MgSb2Se4 (C2/m) / ML-r2SCAN+rVV10 and PBEsol+U / frequency of the strongest IR mode 146 cm^-1
Mg3Hf3Cs2Te6O23 (C2/c) / ML-r2SCAN+U and HSE06 / frequency of the strongest IR mode 546 cm^-1
Ba4Al6MoO16 (I-43m) / ML-DFT-r2SCAN / frequency of the strongest IR mode 824 cm^-1
KCrAs2OSe6 (C2) / ML-r2SCAN+rVV10 and r2SCAN / frequency of the strongest IR mode 538 cm^-1
Cr2ZnTl2SrTe7 (P2_12_12_1) / ML-DFT-r2SCAN / frequency of the strongest IR mode 180 cm^-1
La2CuAlS5 (Cmc21) / ML-DFT-r2SCAN / frequency of the strongest IR mode 256 cm^-1
ZnCdSe2 (Cm) / ML-DFT-r2SCAN / frequency of the strongest IR mode 180 cm^-1
rubidium hexabromotellurate(IV) (Fm-3m) / ML-r2SCAN+rVV10 and r2SCAN / frequency of the strongest IR mode 197 cm^-1
Cd3GaSbTeSe3S (P-1) / ML-r2SCAN+rVV10 and r2SCAN / frequency of the strongest IR mode 240 cm^-1
Rb2GeVF6 (C2) / ML-r2SCAN+U and HSE06 / frequency of the strongest IR mode 406 cm^-1
InTaTe2O8 (Pca2_1) / ML-DFT-r2SCAN / frequency of the strongest IR mode 485 cm^-1
cobalt ultraphosphate (P-1) / ML-r2SCAN and HSE06 / frequency of the strongest IR mode 1051 cm^-1
Na2Cd3P4O14 (P-1) / ML-DFT-r2SCAN / frequency of the strongest IR mode 1081 cm^-1
KTlS (Pnma) / ML-r2SCAN+U and HSE06 / frequency of the strongest IR mode 150 cm^-1
AgLaSrTe3 (Cmcm) / ML-r2SCAN+rVV10 and r2SCAN / frequency of the strongest IR mode 112 cm^-1
TiCs3F7 (P4/mbm) / ML-DFT-r2SCAN / frequency of the strongest IR mode 579 cm^-1
Ti2V4O9 (P3m1) / ML-DFT-r2SCAN / frequency of the strongest IR mode 428 cm^-1
Hf2Y6Si4O21 (P2_1) / ML-DFT-r2SCAN / frequency of the strongest IR mode 852 cm^-1
Na9Te6As7 (P6_3/mmc) / ML-DFT-r2SCAN / frequency of the strongest IR mode 176 cm^-1
Na2Ac2B2TeO10 (C2/c) / ML-DFT-r2SCAN / frequency of the strongest IR mode 1262 cm^-1
Mo3VP2O15 (P2_1/m) / ML-r2SCAN+U and HSE06 / frequency of the strongest IR mode 852 cm^-1
TaBi3S7 (P-1) / ML-DFT-r2SCAN / frequency of the strongest IR mode 98 cm^-1
InMg3N (Pm-3m) / ML-DFT-r2SCAN / frequency of the strongest IR mode 370 cm^-1
VTaAg6Se8 (P-4m2) / ML-r2SCAN+rVV10 and r2SCAN / frequency of the strongest IR mode 287 cm^-1
ScCeK2Se4 (P2/m) / ML-r2SCAN+rVV10 and r2SCAN / frequency of the strongest IR mode 146 cm^-1
MoRbH2Cl8 (P-1) / ML-r2SCAN+U+rVV10 and HSE06 / frequency of the strongest IR mode 1257 cm^-1
NbGaMn2O6 (P1) / ML-r2SCAN+U and HSE06 / frequency of the strongest IR mode 411 cm^-1
AlHg2CsSe4 (P3_121) / ML-DFT-r2SCAN / frequency of the strongest IR mode 348 cm^-1
La2Ba2O5 (Cmce) / ML-DFT-r2SCAN / frequency of the strongest IR mode 157 cm^-1
CaSr2B6S12 (R-3) / ML-DFT-r2SCAN / frequency of the strongest IR mode 939 cm^-1
AsNbO4 (Cmcm) / ML-PBEsol+U / frequency of the strongest IR mode 427 cm^-1
C24H18N4 (P-1) / ML-DFT-r2SCAN / frequency of the strongest IR mode 1668 cm^-1